Properties predicted by machine learning for known or invented materials:

Within ML-r2SCAN+rVV10 with HSE06 band edges, the Cd(10-10)/h-BN monolayer contact (remark: this method failed a lab check) is found to have a Schottky barrier height for electrons of 2.71 eV.